Surrogate-model predictions

ML-predicted r2SCAN+rVV10 run on thulium(0001)/Ti3AlC(111) finished: interface separation energy = 3.75 J/m²
ML-predicted r2SCAN+rVV10 run on Co2Al9(001)/barium zinc oxysulfide (010) (remark: this method failed a lab check: work of separation) finished: interface separation energy = 0.83 J/m²